Rough figures, taken from calculations and perturbed at random

beta-Ga₂O₃, Hf_Ga-Sn_Ga pair / approximate HSE06 (remark: at or just beyond a band edge in HSE06) / (2+/0) CTL above the VBM: 4.37 eV